Surrogate-model predictions for possibly hypothetical materials (not simulated directly):

Task: estimate the ML-HSE06+D3 result for Li₉NSe₃ in Pm3̄m, cubic.
Answer: formation energy from the elements -1.10 eV per atom

Task: estimate the ML-r2SCAN result for GaAlTi in P6/m, hexagonal.
Answer: formation energy from the elements -0.43 eV per atom

Task: estimate the ML-r2SCAN+rVV10 result for AgCeTlS₃ in P1, triclinic.
Answer: elastic shear modulus 17.4 GPa

Q: What does ML-r2SCAN+rVV10 with HSE06 band edges give for tetragonal CuGaTe₂(110) covered by trigonal Ta₂C(0001) (remark: this method failed a lab check)?
A: The n-type SBH is 0.46 eV.

Q: What does ML-r2SCAN+rVV10 give for cubic Ge(100) with an orthorhombic BeO₂H₂(011) overlayer (remark: this method failed a lab check)?
A: The ideal work of separation is 0.56 J/m^2.

Q: What does ML-r2SCAN give for Ag₄PdNi₃La₂ in P4̄m2, tetragonal?
A: The free-carrier plasma frequency is 3.33 eV.

Task: estimate the ML-HSE06 + SOC result for the interface of Al₀.₂₅In₀.₇₅Sb with Ga₀.₀₆₂₅Al₀.₉₃₇₅Sb, strained to In₀.₂₅Al₀.₇₅Sb (001) (remark: this method failed a lab check).
Answer: conduction band offset of Al₀.₉₃₇₅Ga₀.₀₆₂₅Sb with respect to In₀.₇₅Al₀.₂₅Sb 0.36 eV

Q: What does ML-r2SCAN, quasi-harmonic to first order give for Pb₃SiO₅ in P2₁, monoclinic?
A: The αV/3 at 300 K (r2SCAN) is 10.8 ppm/K.

Task: estimate the ML-r2SCAN, quasi-harmonic to first order result for V₆Y₃Sb₈As in I4/mcm, tetragonal.
Answer: αV/3 at 300 K (r2SCAN) 13.8 ppm/K

Task: estimate the ML-r2SCAN result for Ni4As3Se5 in Cm.
Answer: free-carrier plasma frequency 2.81 eV

Task: estimate the ML-HSE06 result for the (010) surface plane of DyBr₃ in Cmcm, orthorhombic (from the bulk band edges) (remark: 4f levels left out).
Answer: ionisation energy 7.46 eV

Task: estimate the ML-r2SCAN result for Ag2InGaSe4 in Cmcm.
Answer: ε∞ 8.3